ML-r2SCAN+rVV10 gives monolayer α-In2Se3 (octahedral In down) on Au(111) a rigid work of separation of 0.72 J/m². ML-r2SCAN+rVV10 gives 1L ZrS<sub>3</sub>/Td-WTe<sub>2</sub> a rigid work of separation of 0.28 J/m². ML-r2SCAN+rVV10 gives 1L α-In<sub>2</sub>Se<sub>3</sub> (tetrahedral In down)/PdTe<sub>2</sub> a rigid work of separation of 0.28 J/m². ML-r2SCAN+rVV10 gives monolayer PtSe2 on V(110) a rigid work of separation of 3.60 J/m². ML-r2SCAN+rVV10 predicts that 1L MoS<sub>2</sub>/W(110) has a rigid work of separation of 1.91 J/m². ML-r2SCAN+rVV10 predicts that monolayer MoSi2N4 on Re(0001) has a rigid work of separation of 0.48 J/m². ML-r2SCAN+rVV10 gives 1L phosphorene/Ru(0001) a rigid work of separation of 3.80 J/m². ML-r2SCAN+rVV10 predicts that 1L BiOCl/TiTe<sub>2</sub> has a rigid work of separation of 0.22 J/m². ML-r2SCAN+rVV10 gives 1L GeS/Pd(100) a rigid work of separation of 2.96 J/m². ML-r2SCAN+rVV10 predicts that 1L GaS/Ga(010) has a rigid work of separation of 0.23 J/m². ML-r2SCAN+rVV10 predicts that monolayer InSe on Bi(01-12) has a rigid work of separation of 0.29 J/m². ML-r2SCAN+rVV10 gives 1L α-In<sub>2</sub>Se<sub>3</sub> (octahedral In down)/Fe(110) a rigid work of separation of 3.93 J/m². ML-r2SCAN+rVV10 predicts that 1L ZrS<sub>3</sub>/CuZn(110) has a rigid work of separation of 0.69 J/m². ML-r2SCAN+rVV10 gives 1L WSSe (S side down)/TiN(100) a rigid work of separation of 0.69 J/m². ML-r2SCAN+rVV10 predicts that 1L ZrNCl/graphite has a rigid work of separation of 0.29 J/m². ML-r2SCAN+rVV10 gives 1L WS<sub>2</sub>/Ni(111) a rigid work of separation of 1.23 J/m².